ML estimates

PdSn3 deposited on O-terminated diamond(001) / ML-r²SCAN with HSE06 band edges (remark: this method failed a lab check) / φBn 3.42 eV
MnSi12Ag7Sn8P24 (C2/c), (101) surface, from the bulk band edges / ML-r2SCAN / ionization potential 4.96 eV
AlB2-type YSi2(10-10)/ferroelectric orthorhombic HfO2(210) Schottky contact / ML-r²SCAN+rVV10 with HSE06 band edges (remark: this method failed a lab check) / φBn 1.90 eV
V4RhAg2 (R-3m) / ML-r2SCAN / E_f -0.02 eV/atom
Sn3Mo4Ir2O17 (P4bm), evaluated at temperature T = 300 K / ML-r²SCAN+rVV10 / lattice thermal conductivity without isotope scattering 9.0 W/mK
Cs2CeS3 (Cmcm) / ML-r²SCAN+rVV10 (remark: without LO-TO splitting) / highest-frequency Γ mode without LO–TO splitting 332 cm⁻¹
TaNb6Zn3Cr9 (P3) / ML-r2SCAN / compression modulus 140 GPa
Y4CN2 (P4122) / ML-r²SCAN+rVV10 / E_f -1.30 eV/atom
AgScP2Se6 (P-31c), carbon substitutional on selenium / ML-r²SCAN+rVV10 with HSE06 band edges (remark: further charges may be stable) / charge-state transition level (-1/0) referenced to the VBM 0.78 eV
rhombohedral NaLuS2(0001)/α-CdP2(100) / ML-r²SCAN+rVV10 with HSE06 band edges / valence band offset of NaLuS2 with respect to CdP2 -0.58 eV
LiSSiN (Pnma), (100) surface, from the bulk band edges / ML-r2SCAN / ionization potential 5.90 eV
Ba3Ac2Tm2Cd3O12 (P2/m), barium diffusing interstitially, ion charge: 2, path: the easiest / ML-r²SCAN on a learned potential's paths / diffusion energy barrier 0.69 eV
KNb0.5Sb0.5O3/PbZr0.25Ti0.75O3 on K0.5Ag0.5NbO3(001) / an ML model of a dielectric-dependent hybrid+SOC (remark: this method failed a lab check) / conduction band offset of PbZr0.25Ti0.75O3 with respect to KNb0.5Sb0.5O3 -0.78 eV
Th2Pt3Al (R-3m) / ML-r2SCAN / predicted bandgap energy 0.00 eV
tetragonal VNi3(101)/orthorhombic Sr2Sn(001) Schottky contact / ML-r²SCAN+rVV10 with HSE06 band edges (remark: this method failed a lab check) / φBn 0.39 eV
body-centered cubic Zn, P at infinite dilution / ML-r2SCAN / solution energy relative to the elemental solute 0.84 eV
LiCaGeO2(YO3) (Pbam) / ML-DD-RSH-CAM with spin-orbit coupling / predicted bandgap energy 7.18 eV
Ti4Rh2P5 (P-3m1) / ML-r2SCAN / shear modulus μ 77 GPa
cubic HoTe(100) on top of cubic VN(100), lattice match 2 / ML-r²SCAN+rVV10 (remark: this method failed a lab check) / work of interfacial separation 1.09 J/m2
Al2BiSb (P21/m) / ML-r2SCAN / compression modulus 47.5 GPa
GdSbTe3 (R3m) / ML-r2SCAN / electronic dielectric permittivity εel (r2SCAN meta-GGA) 16.2
crystalline Mo3Pd on amorphous HfSiO4 / ML-r2SCAN (remark: a learned potential made the glass; this method failed a lab check) / WF_eff 4.37 eV
SrCuAlGa (R3m) / ML-r2SCAN / predicted bandgap energy 0.00 eV
amorphous Ni71B18Al11 / ML-r2SCAN (remark: a learned potential made the glass) / energy of formation -0.20 eV/atom